Machine-learning estimates (not calculations).

ML-r²SCAN+rVV10 run on AlSi4Sb5 (space group R3m) finished: mh* = 0.36 m₀
ML-r²SCAN+rVV10 with HSE06 band edges run on W (110) [Im-3m]/Cu3TaS4 (110) [P-43m] (remark: this method failed a lab check) finished: φBn = 1.15 eV
ML-r²SCAN+rVV10 run on Fe (110)–rock salt-structured SrO (110) interface (remark: this method failed a lab check) finished: ideal work of separation (W_sep) = 1.71 J/m^2
ML-r²SCAN+D3 run on amorphous As–Te–Se (29 at.% As, 19 at.% Te and 52 at.% Se) (remark: a learned potential made the glass) finished: estimated E_gap (excl. tail states) = 1.38 eV